Estimates, from a fitted model

Example 2.3. Ru$_{0.55}$Co$_{0.45}$ has an ML-estimated Youngs modulus of 310 GPa.